Estimates, from a fitted model

# ML-estimated nanoindentation hardness [gigapascals]; ML-estimated Debye temperature Θ_D [K]; ML-estimated highest optical mode frequency [cm⁻¹]; ML-estimated shear modulus μ [GPa]
O3Ge6.6Al0.4: 5.4, 301, 590, 26.0
CeB6Au12: 4.54, 198, 600, 36.6
ReSO4: 6.0, 297, 1100, 29.7
YMn4Co2Ge6: 8.3, 457, 340, 88
B2NAu2: 5.9, 230, 1600, 38.3
Cr0.1Ni0.9: 1.75, 463, 290, 90
Ca5P3S12F: 2.40, 327, 660, 21.0
RbH2AsO4: 1.41, 260, 2200, 12.8